# Neural-network predictions for real and hypothetical materials (not calculations)

Task: estimate the ML-r2SCAN+rVV10 result for rhombohedral KPaCl6 (space group R-3, No. 148).
Answer: predicted smallest direct band-gap energy Eg,dir 2.9 eV

Task: estimate the ML-r2SCAN result for hexagonal Y3RhZn3Ge2 (space group P-62m, No. 189).
Answer: wavelength at the reflectance minimum 558 nm

Q: What does ML-r2SCAN give for monoclinic Ca8Pd2Cu (space group P2/m, No. 10)?
A: The real part of the dielectric constant at a wavelength of 633 nm is -9.

Q: What does ML-r2SCAN+rVV10 give for amorphous Bi2O3–Ta2O5 (55 mol% Bi2O3, 45 mol% Ta2O5) (remark: a learned potential made the glass)?
A: The mean cation coordination number is 5.7.

Q: What does ML-r2SCAN+rVV10 give for Fm-3m NaBr(100) on R-3m CaCN2(01-12)?
A: The interface dipole barrier is 0.2 eV.

Q: What does ML-r2SCAN shifted to the HSE06 gap give for Ac3BiO6 (space group R-3)?
A: The Abbe number is 24.

Task: estimate the ML-r2SCAN result for orthorhombic Zr6ScIr (space group Amm2, No. 38).
Answer: elastic stiffness C11 154 GPa

Task: estimate the ML-r2SCAN result for orthorhombic Ba2Pt5Si4 (space group Fmmm, No. 69).
Answer: RMS Fermi velocity 4.8 ×10⁵ m/s

Q: What does ML-r2SCAN give for orthorhombic Al3V8W (space group Pmm2, No. 25)?
A: The density of states at the Fermi energy is 1.0 per eV per atom.

Q: What does ML-r2SCAN + SOC give for C8H20Cl4N2Pb (space group P21/c)?
A: The conduction-band spin-splitting coefficient α is 0.000 eV Å.

Q: What does ML-r2SCAN+rVV10 with HSE06 band edges give for Eu on In's site in BiInSe3 (space group R3m) (in the growth that favours it most) (remark: further charges may be stable)?
A: The ΔEf(q = -1) with the Fermi energy at the VBM is 1.5 eV.

Q: What does ML-r2SCAN give for CrTc3Ge2Sb4Pd (space group P-3m1)?
A: The σ_abs/V for a small spherical nanoparticle in water at λ = 700–1350 nm is 4.2 μm²/μm³.